Machine-learning estimates, not calculations

m-ZrO2, W_Zr-Ni_i pair by ML-predicted HSE06 (remark: shallow levels aren't counted) => energy of the +1/0 transition above the valence band top 3.53 eV
ZnS [F-43m], migration of interstitial Sc, zinc-blende, charge +3 by ML-estimated r2SCAN => migration barrier 1.5 eV
alpha-SnO [P4/nmm], substitutional iron on the tin sublattice beside bromine in place of one oxygen atom by ML-HSE06 => Fermi-level-dependent binding energy at the conduction band's bottom 0.16 eV
wurtzite ZnO, As at a site normally held by Zn as a nearest neighbour of In at a site normally held by Zn by ML-estimated HSE06 => association energy for As_Zn(+1) + In_Zn(+1) → As_Zn–In_Zn(+2) -0.33 eV
monoclinic HfO2, K on Hf's site next to interstitial Be by surrogate HSE06 => binding energy (positive if they attract) (Fermi level at mid-gap) 2.09 eV
cubic Y2O3, nearest-neighbor pair of an extra, interstitial Co atom and Hf substituting for Y by estimated HSE06 => binding energy, neutral complex from neutral partners 0.53 eV
β-Si3N4, vacancy of Si next to interstitial Li by surrogate HSE06 => binding energy of the complex formed via v_Si(-2) + Li_i(+1) → v_Si–Li_i(-1) 3.12 eV
β-Ga2O3, La at a site normally held by Ga and one Li atom in an interstitial position side by side by ML-HSE06 => complex binding energy, La_Ga(+1) + Li_i(+1) → La_Ga–Li_i(+2) -0.07 eV
diamond cubic Si [Fd-3m], Sn replacing a Si atom beside Pd substituting for Si by ML-HSE06 (remark: shallow levels aren't counted) => (+2/+1) level measured from the valence band maximum 0.05 eV
2H-MoS2 [P63/mmc], Lu on Mo's site next to Ti on Mo's site by ML-estimated HSE06 => binding energy of the pair in charge state -1 0.2 eV
InGaZnO4 [P2/m], Sc_In-Sr_Ga complex, an ordered alloy by ML-HSE06 => binding energy (positive if they attract) (Sc_In(0) + Sr_Ga(0) → Sc_In–Sr_Ga(0)) 0.14 eV
CaF2 [Fm-3m], Ge on the Ca sublattice as a nearest neighbour of Si at a site normally held by F by surrogate HSE06 => binding energy of the complex formed via Ge_Ca(0) + Si_F(+1) → Ge_Ca–Si_F(+1) 4.16 eV
3C-SiC, Ge on Si's site next to S on Si's site by ML-predicted HSE06 => fixed-charge binding energy (q = +2) -0.02 eV
diamond-cubic Ge, magnesium on the germanium site paired with phosphorus on the germanium site by estimated HSE06 => energy released by the reaction Mg_Ge(-2) + P_Ge(+1) → Mg_Ge–P_Ge(-1) 1.09 eV
zinc-blende BAs, mobile interstitial Si, q = 0 by ML-predicted r2SCAN => migration barrier 1.22 eV
wurtzite AlN [P63mc], complex of silver on the aluminum site and lanthanum on the aluminum site by ML-HSE06 (remark: shallow levels aren't counted) => ε(+2/+1) referenced to the valence band edge 0.06 eV